## Mn-Rh-Pt compound MnRh2Pt8 (No. 12)
ML-r2SCAN, quasi-harmonic to first order results
r2SCAN-calculated average linear thermal expansivity at T = 300 K: 9 ppm/K

## manganese chromium technetium phosphide MnCr2Tc2P7 (No. 129)
ML-r2SCAN meta-GGA results
mean linear CTE at 300 K: 8 ppm/K

## V-Fe-Ni compound VFe2Ni (No. 166)
ML-r2SCAN, quasi-harmonic to first order results
r2SCAN-calculated average linear thermal expansivity at T = 300 K: 11 ppm/K

## Si2Pd (No. 136)
ML-r2SCAN, quasi-harmonic to first order results
r2SCAN-calculated average linear thermal expansivity at T = 300 K: 9 ppm/K

## scandium tantalum nitride ScTa3N6 (No. 11)
ML-r2SCAN, quasi-harmonic to first order results
r2SCAN-calculated average linear thermal expansivity at T = 300 K: 9 ppm/K

## zirconium gallium gold carbide Zr9Ga4Au8C18 (No. 164)
ML-r2SCAN meta-GGA results
mean linear CTE at 300 K: 8 ppm/K

## Ag3AsS4 (I-42m)
ML-r2SCAN meta-GGA results
mean linear CTE at 300 K: 10 ppm/K

## cadmium telluride CdTe (No. 186)
ML-r2SCAN+rVV10 results
mean linear CTE at 300 K: 4 ppm/K

## manganese carbide MnC6 (No. 191)
ML-r2SCAN+rVV10, quasi-harmonic to first order results
r2SCAN-calculated average linear thermal expansivity at T = 300 K: 8 ppm/K

## Al-V-Rh compound Al2V3Rh8 (No. 164)
ML-r2SCAN, quasi-harmonic to first order results
r2SCAN-calculated average linear thermal expansivity at T = 300 K: 9 ppm/K

## calcium thorium boride Ca3ThB8 (No. 2)
ML-r2SCAN, quasi-harmonic to first order results
r2SCAN-calculated average linear thermal expansivity at T = 300 K: 8 ppm/K

## NaSr3Sc4GaO11 (P1)
ML-r2SCAN meta-GGA results
mean linear CTE at 300 K: 10 ppm/K